Approximate values from a learned model for real and hypothetical materials

Within ML-r2SCAN, BiZnF5 in C2/c, no. 15 is found to have a K of 68 GPa.

SrLa8CoPd5 in Fm-3m, no. 225 was studied in ML-r2SCAN, where its K equals 44 GPa.

ScSnP in Cmcm was studied in ML-r2SCAN, where its K equals 74 GPa.

La2PdZnSn6 in P4mm, no. 99 was studied in ML-r2SCAN, where its K equals 66 GPa.

Dy6Ti2Zn3Ru in R3m, no. 160 was studied in ML-r2SCAN, where its K equals 69 GPa.

Within ML-r2SCAN, Ti4GaC2Sb in P-6m2 is found to have a K of 147 GPa.

PbBi2V2O9 in Cmc21, no. 36 was studied in ML-r2SCAN, where its K equals 44 GPa.

Within ML-r2SCAN, MnNi5Sb in P4/mmm is found to have a K of 157 GPa.